Estimates from a network trained on simulations for known or invented materials

With ML-r2SCAN+rVV10, we obtain for orthorhombic KCuNpS3 in Cmcm a directionally averaged lattice thermal conductivity κl at 300 K for a monoisotopic composition (Peierls–Boltzmann equation, r2SCAN) of 3.0 W m-1 K-1.

With ML-r2SCAN+rVV10, we obtain for Mo2SiS4 in P-1 (temperature: 300) a directionally averaged lattice thermal conductivity κl at 300 K for a monoisotopic composition (Peierls–Boltzmann equation, r2SCAN) of 16 W m-1 K-1.

With ML-DFT (r2SCAN), we obtain for rhombohedral Mg2ScCr3S8 in R-3m (300 K) a κL (isotopically pure) of 15 W m-1 K-1.

With ML-r2SCAN+U, we obtain for orthorhombic Ca2RuGaO5 in Pnma (300 K) a κL (isotopically pure) of 4 W m-1 K-1.